Machine-learning estimates, not calculations

Formula  Symmetry  System  Functional  Binding energy (positive if they attract) (between neutral defects) [eV]
4H-SiC  #186  P on the Si site adjacent to Co on the Si site (P_{Si}–Co_{Si})  ML-HSE06 hybrid DFT  2.49